Formula, Space group, Theory, Remark, Result
YAgTe2O8, I-4, ML-DFT-r2SCAN, without LO-TO splitting, highest-frequency Γ mode without LO–TO splitting 755 cm-1
amorphous 47.2Y2O3·42.5TiO2·10.2Al2O3, -, ML-DFT-r2SCAN, a learned potential made the glass, static relative permittivity ε_r 19